Surrogate-model predictions for possibly hypothetical materials (not simulated directly).

When amorphous Hf₀.₇Nb₀.₃O₁.₃₁N₀.₅₆ on single-layer WS₂ is calculated with ML-r²SCAN with hybrid band edges (remark: a learned potential made the glass; this method failed a lab check), the electron barrier height is 0.58 eV.

When TiPt6In (space group P4/mmm) is calculated with ML-r²SCAN+rVV10, the predicted band-gap energy is 0.00 eV.

When Al3Sc(111) on SiO2(110) (rutile structure) is calculated with ML-r²SCAN+rVV10 with HSE06 band edges, the n-type Schottky barrier height is 3.18 eV.

We ran ML-r²SCAN+rVV10 with HSE06 band edges on Fm-3m SrO(100) on P42/mnm MgH2(100) and found that its VBO (SrO − MgH₂) is 1.26 eV.